| Crystal | Space group | Functional | Result |
|---|---|---|---|
| Si<sub>2</sub>GaP | Cmm2, No. 35 | ML-r2SCAN | polaron binding energy E<sub>pol</sub> (electron) 5 meV |
| Zn<sub>7</sub>Sn | I4/mmm, No. 139 | ML-r2SCAN | plasmonic quality factor −ε<sub>1</sub>/ε<sub>2</sub> at 633 nm 3.17 |